Read every value below as a machine-learned estimate of what the stated method would give, not as a calculation or measurement. Some random noise has been added.

For a defect pair of aluminum-site barium and arsenic-site bismuth (BaAl–BiAs) in zinc-blende AlAs (No. 216), the binding energy Eb (energy cost of separating the pair) for neutral defects expected from ML-HSE06 is 0.3 eV.
When substitutional Ga at the interface of Hf5Si3 on Ge(111) (remark: an idealized interface) is treated with ML-r2SCAN, the bulk-to-interface segregation energy is -0.35 eV.
Turning to a substitutional Te atom at the interface that Si(111) forms with K (remark: an idealized interface), the ML-r2SCAN interfacial dopant segregation energy amounts to -2.86 eV.
The interfacial work of separation for Bi(0001) bonded to corundum-structured Al2O3(0001) with 2.29 ML of Cl in between (remark: this method failed a lab check: a work of adhesion's change between two substrates), according to ML-r²SCAN+rVV10, is 0.8 J/m^2.
In ML-HSE06, the E_bind (> 0 is attractive) for neutral pair from neutral constituents associated with the phosphorus-beryllium pair (P_O–Be_Sn) in α-stannous oxide (P4/nmm, tetragonal) is 0.43 eV.
For the complex formed by Sb at the O position and F at the O position in ordered Hf0.5Zr0.5O2 (No. 7, atomically ordered alloy), the ML-HSE06 E_bind (neutral pair from neutral constituents, positive = bound) is 2.50 eV.
